Surrogate-model predictions

formula & theory & remark & result \\
\hline
P42/nmc ZrO2(101) on P21/c PrCuS2(001) & surrogate r2SCAN+rVV10 & - & work of separation per unit area 1 J/m2 \\
Al(111) on top of PrMg(111) & surrogate r2SCAN+rVV10 & - & work of separation per unit area 2.2 J/m2 \\
Nb$_3$B$_2$(100) on top of fcc Co(111) & surrogate r2SCAN+rVV10 & - & work of separation per unit area 4.6 J/m2 \\
Ru(0001) on top of PtSi(210) & surrogate r2SCAN+rVV10 & this method has passed no lab check, and failed one on pairs that react & interface separation energy 3.3 J/m2 \\
NbGa$_3$(112) on top of WTe$_2$(001) & surrogate r2SCAN+rVV10 & - & work of separation per unit area 0.7 J/m2 \\
hexagonal NbN(10-10) on top of RbH(110) & surrogate r2SCAN+rVV10 & this method failed a lab check: work of separation & work of separation per unit area 0.6 J/m2 \\
YZn(110) on top of V$_6$Si$_5$(110) & surrogate r2SCAN+rVV10 & - & work of separation per unit area 3 J/m2 \\
Immm Ti3B4(001) on Fm-3m Ag(111) & surrogate r2SCAN+rVV10 & - & work of separation per unit area 2.4 J/m2 \\